ML estimates for real and hypothetical materials

We ran ML-DFT (r2SCAN) on TaNb7Al2V2 (P4_2/mmc) and found that its bulk modulus is 163 GPa.